Estimates, from a fitted model

# ML-estimated melting temperature T_m [K]; ML-estimated enthalpy of formation [eV/atom]; ML-estimated average volume per atom [Å³]
Mg7Ca6H26 = 1007 -0.42 11.09
tetragonal BiSe6Tl9 [I4/mcm, no. 140] = 808 -0.34 29.3
PtZr2 = 1876 -0.8 20.0
hexagonal Li0.75Na0.25I [P63mc, no. 186] = 704 -1.4 31.5
Sc5Sn2Ga4 = 1595 -0.73 20.3
cubic selenium monoxide [P213, no. 198] = 460 -0.55 18.89
CdEuSiS4 = 1343 -1.4 23.4
Cl4InK = 649 -1.7 30.0
RbSeCAs = 618 -0.20 29.0
Te0.61Se0.39 = 646 -0.03 30.2
gold triiodide = 504 -0.06 37.5
H3S5 = 295 -0.04 17.81
NbAs12 = 928 -0.12 21.3